Estimated by a model fitted to DFT

Task: estimate the ML-r²SCAN+rVV10 result for hexagonal Tm(0001) covered by CsCl-type NdCd(111).
Answer: interfacial work of separation 2.2 J/m^2

Q: What does ML-r²SCAN+rVV10 give for cubic AlAs(111)A covered by hexagonal TaSi₂(0001) (remark: this method failed a lab check: work of separation)?
A: The interfacial work of separation is 1.6 J/m^2.

Task: estimate the ML-r²SCAN+rVV10 result for Al(001) on top of rock salt-type TaN(001) (remark: this method has passed no lab check, and failed one on pairs that react).
Answer: interfacial work of separation 2.1 J/m^2

Q: What does ML-r²SCAN+rVV10 give for cubic CaO(100) covered by tetragonal BAsO₄(100)?
A: The interfacial work of separation is 0.5 J/m^2.